Estimated by a model fitted to DFT

crystal, theory, remark, work of separation [J/m²]
P63/mcm Ti5Si3(10-10) on Pm-3n Nb3Sn(100), estimated r2SCAN+rVV10, -, 3.9
cubic DyH2(111) on rhombohedral Sb2TeSe2(0001), estimated r2SCAN+rVV10, this method failed a lab check: work of separation, 0.78
α-Cr2O3(0001) on rhombohedral AlF3(10-11), estimated r2SCAN+rVV10, -, 1.09
Cmcm Nb2B3(010) on P-3m1 Ta2C(0001), estimated r2SCAN+rVV10, -, 4.73
Ti(0001)/TiO2-terminated SrTiO3(001) interface, estimated r2SCAN+rVV10, this method failed a lab check: a work of adhesion's change between two substrates, 3.26
rhombohedral LaCuO3(11-20) on orthorhombic Pd3S(001), estimated r2SCAN+rVV10, -, 1.82
trigonal HfTe2(0001) on tetragonal CuInSe2(110), estimated r2SCAN+rVV10, this method failed a lab check: work of separation, 0.21
C2/m NbAs2(20-1) on R-3m SrCN2(11-20), estimated r2SCAN+rVV10, this method failed a lab check: work of separation, 0.82
cubic HfN(100) on cubic YPt3(100), estimated r2SCAN+rVV10, -, 3.81
tetragonal ZrAl3(001) on cubic RbAu(100), estimated r2SCAN+rVV10, this method failed a lab check: work of separation, 1.72
cubic TiC(100) on rhombohedral KLaS2(10-14), estimated r2SCAN+rVV10, this method failed a lab check: work of separation, 0.58
α-Ga(111) on fcc Co(111), estimated r2SCAN+rVV10, -, 3.22
Fd-3m YRh2(111) on Pm-3m NbIr3(100), estimated r2SCAN+rVV10, -, 4.56
tetragonal Dy2O2Te(101) on monoclinic PbTi3O7(001), estimated r2SCAN+rVV10, -, 1.87
L12 HfIr3(111) on orthorhombic Cu2SnTe3(121), estimated r2SCAN+rVV10, -, 2.69
tetragonal MnPd(001) on perovskite YScO3(100), estimated r2SCAN+rVV10, this method failed a lab check: work of separation, 1.75
cubic TiW(100) [bcc (100)] on cubic Si(111), estimated r2SCAN+rVV10, this method failed a lab check: work of separation, 4.34
tetragonal TaMoN(001) on CrB-type TaB(111), estimated r2SCAN+rVV10, -, 2.86
cubic HoTl(111) on orthorhombic ScSi(010), estimated r2SCAN+rVV10, -, 1.87
Fm-3m Rb2S(110) on Pm-3m PbTiO3(110), estimated r2SCAN+rVV10, -, 0.93
I4/mmm TiAl3(101) on I41/a SrWO4(001), estimated r2SCAN+rVV10, this method failed a lab check: work of separation, 1.18
hexagonal Ti5Si3(10-10) on cubic LaZn(100), estimated r2SCAN+rVV10, -, 3.06
D03 LaMg3(110) on orthorhombic ThSe2(100), estimated r2SCAN+rVV10, this method failed a lab check: work of separation, 1.2
rhombohedral RbTbSe2(11-20) on trigonal SrMg2Sb2(0001), estimated r2SCAN+rVV10, -, 0.71